According to ML-DFT-r2SCAN, CaGe2O5 (Cmce) has a static permittivity of 14.1. At the ML-DFT-r2SCAN level, GaTa₂Mn (P4/mmm) shows a shear modulus of 88 GPa. At the ML model of a dielectric-dependent hybrid + SOC level, CaZr0.5Ge0.5O3/NaNbO3 on KTaO3(001) (remark: this method failed a lab check) shows a hole barrier from the first layer into the second of -0.53 eV. According to ML-DFT-r2SCAN, Cu₄Se₅S (Pmmn) has an energy of formation of -0.11 eV/atom. At the ML-DFT-r2SCAN level, a-Si–Mg–O–N (23.6 at.% Si, 15.8 at.% Mg, 55.8 at.% O and 4.8 at.% N) (remark: a learned potential made the glass) shows a predicted gap with tail states of 3.76 eV. According to ML-DFT-r2SCAN, Ra₃CoSn₂N₄ (Pm) has a predicted band gap of 0.00 eV. According to ML-r2SCAN with HSE06 band edges, La on V's site in Sr2V2O7 (C2/m) (in the growth that favours it most) (remark: further charges may be stable) has a formation energy with Fermi level in mid gap of 4.08 eV. At the ML-DFT-HSE06 level, a-GeSbTeSe (atomic ratio Ge:Sb:Te:Se = 33:12:25:30) (remark: a learned potential made the glass) shows a predicted gap without tail states of 1.51 eV. At the ML-r2SCAN+rVV10 with HSE06 band edges level, orthorhombic SrCaSn(100) on top of cubic CdTe(111)B shows a valence offset (film less substrate) of 1.03 eV. According to ML-HSE06 on a learned potential's paths, Si migration by the interstitial mechanism in Sr2ThSi4O12 (P4/nbm) (charge: 2, path: the easiest) has a migration barrier of 1.48 eV. According to ML-r2SCAN+U, Cu₃MgV₄O₁₄ (P1) has a mean electron mass of 8.9 m_e. According to ML-DFT-HSE06, NaZnGaF6 (P-31c) has a predicted band gap of 7.44 eV.